Estimates from a network trained on simulations for materials that may not exist:

Zr3ZnIn3 (space group C2/m) by ML-r²SCAN → Drude plasma frequency 2.4 eV
MoRhPd2 (space group I-4m2) by ML-r²SCAN → Drude plasma frequency 5.2 eV
CaTi2Nb2O6 (space group P4/mmm) by ML-r²SCAN+U → Drude plasma frequency 2.3 eV
GdNpNbTe6 (space group P31m) by ML-r²SCAN → Drude plasma frequency 1.4 eV